A fitted model's guesses for possibly hypothetical materials (not simulated directly)

ML-HSE06 run on NaPdYMoO6 in P21 finished: predicted band gap = 2.45 eV
ML-r2SCAN run on a-Ta0.38Si0.3Mg0.23Al0.09O0.96N0.64 (remark: a learned potential made the glass) finished: formation energy = -2.14 eV/atom
ML-r2SCAN run on neodymium manganese cobalt boride NdMnCo3B in P6/mmm, (10-10)-oriented surface finished: work function = 3.40 eV
ML-r2SCAN run on barium scandium boride Ba2ScB18 in P4/mmm, (113)-oriented surface finished: surface energy = 1.94 J/m²
ML-HSE06 run on Cs3In2H3O6 in P3112, (0001)-oriented surface, from the bulk band edges finished: ionization energy = 4.89 eV
ML-r2SCAN+rVV10 run on orthorhombic Mo2N (101) with a KBr (100) overlayer (remark: this method failed a lab check) finished: work of separation = 0.79 J/m²
ML-HSE06 run on magnesium indium ruthenium oxide Mg6In3Ru2O16 in P63/mmc finished: predicted band gap = 0.92 eV
ML-r2SCAN+rVV10 run on amorphous Si94N6 oxynitride with 20% N (remark: a learned potential made the glass) finished: formation energy = -2.45 eV/atom